These calculated values have been blurred a little, so none is exact

approximate HSE06 gives diffusion of interstitial Li in zincblende zinc selenide (F-43m) (1+ charge state) a 3D migration barrier of 0.77 eV. approximate r2SCAN predicts that diffusion of interstitial Zn in 4H-silicon carbide (P6$_{3}$mc) (neutral charge state) has an E$_{mig}$ within the (0 0 1) plane of 0.93 eV. approximate r2SCAN predicts that vacancy-assisted diffusion of substitutional C on O sites in corundum alumina (R-3c) (2- charge state) (remark: At the highest saddle the closed shell isn't the lowest electronic state) has a 3D migration barrier of 5.38 eV. approximate r2SCAN predicts that diffusion of interstitial Ge in diamond-cubic silicon (Fd-3m) (2+ charge state) (remark: In r2SCAN, at the highest saddle, a mostly empty level lies below the host's valence edge, so the defect may not quite hold this charge there) has a 3D migration barrier of 1.03 eV. approximate HSE06 predicts that diffusion of interstitial Cl in zincblende aluminum arsenide (F-43m) (1+ charge state) has a 3D migration barrier of 0.92 eV. approximate r2SCAN gives diffusion of interstitial F in zircon-type ZrSiO$_{4}$ (I4$_{1}$/amd) (1+ charge state) (remark: At the highest saddle the closed shell isn't the lowest electronic state) a migration barrier E$_{m}$ in the [0 1 0] direction of 1.5 eV. approximate r2SCAN gives Ca migration by the vacancy mechanism in BAs (F-43m) (zinc-blende, on B's site, paired with a vacancy of B, charge -4) (remark: The guest and the vacancy have formal charges of one sign, so they may repel, and be kept together only by the definition; The r2SCAN search in 216 sites also met a path whose top is at only about 3.2 eV) a 3D migration barrier of 3.89 eV. approximate r2SCAN predicts that diffusion of interstitial Ga in α-quartz germanium dioxide (P3$_{1}$21) (1+ charge state) (remark: The lowest form's or the saddle's largest moves, in the smaller cell and then in HSE06, add up to over 0.8 Å, so HSE06's value is less sure) has a migration barrier E$_{m}$ in the [0 0 1] direction of 1.15 eV. approximate r2SCAN predicts that diffusion of interstitial Cr in rhombohedral yttrium oxyfluoride (R-3m) (3+ charge state, unpaired electrons: 3) (remark: r2SCAN's barrier changed by +0.56 eV from the smaller supercell to the larger, so it may not be converged in the cell's size; In r2SCAN the search met a form with two or more host atoms on other elements' sites, 2.6 eV under the path's top) has an E$_{mig}$ within the (0 0 1) plane of 3.28 eV. approximate r2SCAN gives Cu migration by the interstitial mechanism in TiO2 (I41/amd) (anatase, charge +1) a 3D migration barrier of 0.84 eV. approximate HSE06 gives diffusion of interstitial K in bulk 2H-molybdenum disulfide (P6$_{3}$/mmc) (1+ charge state) (remark: r2SCAN's barrier changed by -0.35 eV from the smaller supercell to the larger, so it may not be converged in the cell's size) an E$_{mig}$ within the (0 0 1) plane of 1.36 eV. approximate HSE06 gives diffusion of interstitial Hf in wurtzite gallium nitride (P6$_{3}$mc) (2+ charge state) (remark: In r2SCAN a form with the displaced host atom further from the guest, or the host further rearranged, lies up to 0.1 eV below the lowest compact form) an E$_{mig}$ within the (0 0 1) plane of 2.45 eV. approximate HSE06 gives diffusion of interstitial Al in diamond-cubic germanium (Fd-3m) (1+ charge state) a 3D migration barrier of 0.95 eV. approximate r2SCAN predicts that vacancy-assisted diffusion of substitutional Pt on Ir sites in fcc iridium (Fm-3m) has a 3D migration barrier of 2.88 eV. approximate r2SCAN gives Si migration by the vacancy mechanism in ZnS (F-43m) (zinc-blende, on Zn's site, paired with a vacancy of Zn, charge 0) a 3D migration barrier of 2.48 eV. approximate r2SCAN gives C migration by the vacancy mechanism in TiN (Fm-3m) (rock-salt, on N's site, paired with a vacancy of N) a 3D migration barrier of 4.7 eV. approximate HSE06 gives C migration by the interstitial mechanism in Y2O3 (Ia-3) (bixbyite, charge +4) a 3D migration barrier of 2.59 eV. approximate r2SCAN predicts that vacancy-assisted diffusion of substitutional P on N sites in wurtzite aluminum nitride (P6$_{3}$mc) (1+ charge state) has an E$_{mig}$ within the (0 0 1) plane of 4.83 eV. approximate r2SCAN predicts that diffusion of interstitial Mn in orthorhombic disilicon dinitride oxide (Cmc2$_{1}$) (2+ charge state, unpaired electrons: 5) has a migration barrier E$_{m}$ in the [0 0 1] direction of 0.81 eV. approximate r2SCAN predicts that diffusion of interstitial Fe in hexagonal lanthanum oxide (P-3m1) (3+ charge state, unpaired electrons: 5) (remark: The lowest form's or the saddle's largest moves, in the smaller cell and then in HSE06, add up to over 0.8 Å, so HSE06's value is less sure) has an E$_{mig}$ within the (0 0 1) plane of 0.53 eV. approximate r2SCAN gives diffusion of interstitial H in zincblende indium phosphide (F-43m) (1+ charge state) a 3D migration barrier of 0.57 eV. approximate r2SCAN gives diffusion of interstitial C in β-gallium oxide (C2/m) (neutral charge state) a migration barrier E$_{m}$ in the [0 1 0] direction of 1.88 eV. approximate r2SCAN gives diffusion of interstitial F in bixbyite scandium oxide (Ia-3) (1- charge state) a 3D migration barrier of 2.39 eV. approximate HSE06 gives Ga migration by the interstitial mechanism in MgO (Fm-3m) (rock-salt, charge +3) a 3D migration barrier of 0.73 eV. approximate HSE06 gives diffusion of interstitial Cu in orthorhombic yttrium fluoride (Pnma) (2+ charge state, unpaired electrons: 1) a migration barrier E$_{m}$ in the [0 1 0] direction of 1.65 eV. approximate r2SCAN predicts that Zr migration by the interstitial mechanism in SiGe (F-43m) (ordered zinc-blende, charge +1, unpaired electrons: 3) (remark: If the spin changes on the way, to 1 unpaired electrons, the barrier in r2SCAN could be as low as 1.99 eV; If the spin changes on the way, to 1 unpaired electrons, the barrier in HSE06 could be as low as 2.05 eV) has a 3D migration barrier of 2.51 eV. approximate HSE06 gives vacancy-assisted diffusion of substitutional Cu on Zn sites in wurtzite zinc oxide (P6$_{3}$mc) (2- charge state, unpaired electrons: 1) an E$_{mig}$ within the (0 0 1) plane of 1.15 eV. approximate r2SCAN predicts that vacancy-assisted diffusion of substitutional Sn on B sites in zincblende boron nitride (F-43m) (2- charge state) has a 3D migration barrier of 3.64 eV.